A fitted model's guesses for possibly hypothetical materials:

Ag2SnSe2As in Cc, No. 9 by ML-DFT-HSE06 → predicted band gap 0.00 eV
In0.875Ga0.125As/GaAs0.625P0.375, coherently strained to (001)-oriented InP by ML-HSE06 + spin-orbit coupling (remark: this method failed a lab check) → hole barrier from the first layer into the second 0.02 eV